Rough figures, taken from calculations and perturbed at random

Compound	Space group	Case	Method	Remark	Result
wurtzite GaN	P63mc	cadmium replacing a gallium atom next to a fluorine atom at an interstitial site	approximate HSE06	Cd_Ga–F_i can rearrange into a lower defect	transition level above valence band (-1/-2) 0.76 eV
diamond cubic Si	Fd-3m	N_Si-O_i pair	approximate HSE06	-	location of ε(0/-1) above the valence band edge 1.36 eV
HfO2	-	In_i^+3, polar orthorhombic	approximate r2SCAN	r2SCAN's barrier changed by +0.53 eV from the smaller supercell to the larger, so it may not be converged in the cell's size	activation energy for migration (along [0 0 1]) 1.83 eV
zinc-blende GaAs	-	In atom occupying a Ga site next to Te on the As site	approximate HSE06	-	Fermi-level-dependent binding energy at the valence band's top 0.08 eV
α-Al2O3	-	nearest-neighbor pair of interstitial H and Cl on the O site	approximate HSE06	-	transition level above valence band (+2/0) 4.99 eV
α-quartz SiO2	P3221	nearest-neighbor pair of C at a Si site and an Al atom occupying a Si site	approximate HSE06	-	reaction energy gain for Al_Si(0) + C_Si(0) → Al_Si–C_Si(0) 1.3 eV
monoclinic ZrO2	-	H interstitial in the first coordination shell of one Ca atom in place of a host Zr atom	approximate HSE06	the host may rearrange around Ca_Zr–H_i(+1)	transition level above valence band (+1/-1) 0.94 eV
4H-SiC	P63mc	gallium at a silicon site beside beryllium on the silicon site	approximate HSE06	-	energy gain upon Be_Si(0) + Ga_Si(0) → Be_Si–Ga_Si(0) 0.25 eV
Hf0.5Zr0.5O2 in hafnia's polar orthorhombic form, with Hf and Zr in alternate (001) planes	-	nearest-neighbour pair of F on the O sublattice and one W atom in place of a host Hf atom	approximate HSE06	-	+3/+2 transition level relative to the CBM (downward) 2.63 eV